# Values estimated by a neural network for materials that may not exist

VNbBeO6 (P-31c); ML-r²SCAN with spin–orbit coupling; valence-band spin splitting 0.00 meV
TiRe(100) covered by Ta2C(01-11); ML-r²SCAN+rVV10; d_min (film–substrate) 2.12 Å
MgMn2F10 (C2); ML-HSE06; volumetric mass density 3.36 g/cm^3
Ir4Ru2Zn3 (C2/m); ML-r2SCAN; R(650 nm) 67.1 %
CoSi2Se4 (C2/m); ML-r2SCAN; vF,rms 2.55 ×10⁵ m/s
NiFr6F8 (Fm-3m); ML-r²SCAN shifted to the HSE06 gap; RI (long-wavelength limit) 1.545
IrAsS (Pca21); ML-r2SCAN; electron-polaron binding energy Eb 7 meV
Cs4In6Si4As4Ru (P1); ML-r2SCAN; cohesive energy per atom 3.08 eV/atom
Ti8Ho3PrO22 (P42/m); ML-r2SCAN; phonon free energy Fph(1000 K) -202 meV per atom
Zn6TiSc (Immm); ML-r2SCAN; lowest of the three principal unscreened plasma energies 3.14 eV
GaAlHf2O7 (P-1); ML-r²SCANh; mean atomic volume 10.5 Å³/atom
HgCs2 (P-3m1); ML-r2SCAN; average interband ε₂ between 800 and 2500 nm 11.7